Surrogate-model predictions

With ML-predicted HSE, we obtain for La on Zr's site next to Mo on Zr's site in monoclinic ZrO2 (P21/c) (remark: shallow levels aren't counted) a (+/0) level relative to the valence band maximum of 2.94 eV.
Calculations on the Zr-C pair (Zr_Mo–C_S) in molybdenite (moly disulfide) (P63/mmc) with ML-HSE (remark: shallow levels aren't counted) yield a (−/2−) level relative to the valence band maximum of 0.57 eV.
Calculations on interstitial Mo (Mo_i) diffusion in wurtzite beryllium monoxide (singly positive) with estimated r²SCAN yield a migration barrier of 1.43 eV.
With ML-r²SCAN, we obtain for Se migration by the vacancy mechanism in Al2O3 (R-3c) (corundum, on O's site, paired with a vacancy of O, charge 0) a migration barrier of 4.87 eV.
With ML-predicted HSE, we obtain for Ca migration by the interstitial mechanism in YF3 (Pnma) (orthorhombic, charge +2) a migration barrier of 1.74 eV.
Calculations on the lithium interstitial complexed with boron on the zinc site in ZnSe with surrogate HSE yield a binding energy Eb (EF = Ev + Eg/2, energy cost of separating the pair) of -0.28 eV.
With surrogate HSE, we obtain for Ga migration by the interstitial mechanism in ZnTe (F-43m) (zinc-blende, charge +3) a migration barrier of 1.05 eV.
Calculations on interstitial Sn (Sn_i) diffusion in gallium monophosphide (doubly positive) with surrogate r²SCAN yield a migration barrier of 1.35 eV.
With estimated HSE, we obtain for the Mg-In pair (Mg_Zr–In_Si) in zircon (ZrSiO4) a binding energy Eb (neutral pair from neutral constituents, energy cost of separating the pair) of 1.01 eV.
With surrogate HSE, we obtain for the Co-In pair (Co_i–In_Si) in zinc-blende SiGe (modeled as an ordered alloy) a binding energy Eb (p-type limit, EF = Ev, energy cost of separating the pair) of 0.4 eV.
With estimated HSE, we obtain for the Sc-P pair (Sc_Hf–P_Hf) in monoclinic hafnium(IV) oxide a binding energy Eb ((P_Hf-Sc_Hf)^× formed from P_Hf^• + Sc_Hf′, energy cost of separating the pair) of 0.44 eV.
Calculations on the Ga-Cu pair (Ga_i–Cu_i) in gallium mononitride with ML-predicted HSE yield a binding energy Eb (neutral pair from neutral constituents, energy cost of separating the pair) of 1.75 eV.
Calculations on the La-B pair (La_Al–B_Al) in aluminium nitride with ML-predicted HSE yield a binding energy Eb ((B_Al-La_Al)′ formed from B_Al^× + La_Al^× + e⁻, energy cost of separating the pair) of 0.67 eV.
Calculations on As on O's site next to Be on Sn's site in α-SnO (P4/nmm) with ML-HSE yield a binding energy Eb (neutral pair from neutral constituents, energy cost of separating the pair) of 1.05 eV.
With ML-HSE, we obtain for the Sc-N pair (Sc_Ga–N_O) in β-gallium sesquioxide (remark: shallow levels aren't counted) a (4+/2+) level relative to the valence band maximum of 0.77 eV.
With ML-estimated HSE, we obtain for Ag on C's site next to Ge on C's site in C (Fd-3m) a binding energy Eb ((Ag_C-Ge_C)^• formed from Ag_C^• + Ge_C^×, energy cost of separating the pair) of 1.49 eV.
Calculations on interstitial Cl next to interstitial Cu in 4H-SiC (P63mc) with ML-predicted HSE (remark: shallow levels aren't counted) yield a (2+/0) level's depth below the conduction band minimum of 1.28 eV.
Calculations on the P-K pair (P_Zr–K_Hf) in hafnium zirconate (Pc) (modeled as an ordered alloy) with ML-estimated HSE (remark: shallow levels aren't counted) yield a (2−/4−) level relative to the valence band maximum of 4.88 eV.
Calculations on Co migration by the interstitial mechanism in Cu2O (Pn-3m) (cuprite, charge +3) with estimated r²SCAN yield a migration barrier of 0.8 eV.
With ML-HSE, we obtain for the Mn-Ga pair (Mn_i–Ga_Si) in sinoite (disilicon dinitride oxide) a binding energy Eb (p-type limit, EF = Ev, energy cost of separating the pair) of 1.88 eV.
Calculations on a vacancy of O next to interstitial Cr in rutile GeO2 (P42/mnm) with ML-predicted HSE (remark: shallow levels aren't counted) yield a (2+/+) level relative to the valence band maximum of 2.55 eV.
Calculations on the Be-Te pair (Be_i–Te_O) in A-type lanthanum sesquioxide with ML-predicted HSE yield a binding energy Eb ((Te_O-Be_i)^•••• formed from Te_O^•• + Be_i^••, energy cost of separating the pair) of -0.12 eV.
With ML-HSE, we obtain for the Mo-Al pair (Mo_Ge–Al_Ge) in germanium (remark: shallow levels aren't counted) a (0/−) level relative to the valence band maximum of 0.74 eV.
With ML-HSE, we obtain for Re on In's site next to W on In's site in bixbyite In2O3 (Ia-3) (remark: shallow levels aren't counted) a (4+/3+) level relative to the valence band maximum of 1.84 eV.